Estimates from a network trained on simulations (not simulated directly):

PtAlIn (F-43m) by ML-DFT (r2SCAN) => mean sound speed 2.2 km/s